Estimates, from a fitted model

# ML-estimated static relative permittivity; ML-estimated high-frequency permittivity
AlBeGeHSe5 8.4 5.7
SrHf(GeO3)3 9.5 3.0
LiRbSe 8.1 3.8
ZrYbO3 24.8 4.7
Mg0.97Cu0.03O 9.8 2.9
NaFe1.12Sn0.88O4 13.5 4.0
FeSm2O4 19.8 4.7
P63mc K3Ta0.47As0.53F8 6.1 1.8
BiTeAsSe2 144 30
Sr3LaP0.4Ta2.6O12 28.3 4.0
NdFe2O4 21.2 5.3
ScRb6B3O9 8.2 2.6
Yb12ZrO20 17.3 3.7
DyGeTaO6 19.6 4.2
Ga0.6B1.4O3 7.5 2.9
Ba4B2O7 12.6 3.2